At the ML-r2SCAN+rVV10 with HSE06 band edges level, hexagonal BeO(10-10) on a tetragonal AlInP2(100) [zincblende (110)] substrate shows a valence-band offset (film minus the substrate) of -3.6 eV.
At the ML-r2SCAN+rVV10 with HSE06 band edges level, R-3 CaSnF6(11-20) on P63mc AlN(0001)A shows a valence-band offset (film minus the substrate) of -3.8 eV.
According to ML-r2SCAN meta-GGA, potassium periodate (KIO4) (Pnma) (remark: without LO-TO splitting) has a highest optical phonon frequency at Γ of 882 cm⁻¹.
At the ML-r2SCAN meta-GGA level, MnMo4Nb5 (P4/mmm) shows a compression modulus of 200 GPa.
At the ML-r2SCAN meta-GGA level, a solid solution of thallium in ruthenium at a temperature of 600 K shows an intergranular segregation free energy of -1.0 eV.
At the ML-r2SCAN with HSE06 band edges level, Nb vacancy in Ba3CuNb2O9 (P63/mmc) (in the growth that favours it most) (remark: further charges may be stable) shows a ΔH_f (E_F = E_VBM + E_g/2) of 2.3 eV.
According to ML-r2SCAN meta-GGA, Sm8Lu4Si3Ru3 (F-43m) has an enthalpy of formation of -0.5 eV/atom.
According to ML-r2SCAN meta-GGA, AuNi2Y2 (Cmmm) has a shear elastic modulus of 31 GPa.
According to ML-r2SCAN meta-GGA, amorphous Te74B26 oxynitride with 28% N (remark: a learned potential made the glass) has a zero-frequency dielectric constant of 18.
According to ML-r2SCAN, quasi-harmonic to first order, GeAl2O4 (Pnma) has a mean linear thermal expansion coefficient at 300 K from r2SCAN of 8 10⁻⁶/K.
According to ML-r2SCAN with HSE06 band edges, Sr on Ag's site in AgMgVO4 (Pnma) (remark: further charges may be stable) has a charge-state transition level (1+/0) referenced to the VBM of 2.8 eV.
According to ML-r2SCAN+rVV10, a-La-Sn-O (cation ratio La:Sn = 69:31) (remark: a learned potential made the glass) has a Young's modulus (Y) of 87 GPa.